## Rh (110)/ThOTe (001) contact
ML-r2SCAN+rVV10 with HSE06 band edges results
remark: this method failed a lab check
n-type SBH: -0.1 eV

## I4/m Ti5Te4(110) on P63/mmc MoS2(0001)
ML-r2SCAN+rVV10 with HSE06 band edges results
remark: this method failed a lab check
n-type SBH: 0.4 eV

## ZrSi (111)/CsF (100) contact
ML-r2SCAN+rVV10 with HSE06 band edges results
remark: this method failed a lab check
n-type SBH: 1.6 eV

## LaCu2 (10-11)/ZnO (10-10) contact
ML-r2SCAN+rVV10 with HSE06 band edges results
remark: this method failed a lab check
n-type SBH: -0.2 eV

## TaIr3 (111)/hexagonal MoS2 (0001) contact
ML-r2SCAN+rVV10 with HSE06 band edges results
remark: this method failed a lab check
n-type SBH: 0.6 eV

## Ag3Sn (001)/CdF2 (110) contact, lattice match 2
ML-r2SCAN+rVV10 with HSE06 band edges results
remark: this method failed a lab check
n-type SBH: 0.6 eV

## Fm-3m HoS(100) on I-42d CdSnP2(110)
ML-r2SCAN+rVV10 with HSE06 band edges results
remark: this method failed a lab check; 4f levels left out
n-type SBH: 0.4 eV

## Ti3Al (0001)/cubic C (110) contact, lattice match 2
ML-r2SCAN+rVV10 with HSE06 band edges results
remark: this method failed a lab check
n-type SBH: 4.3 eV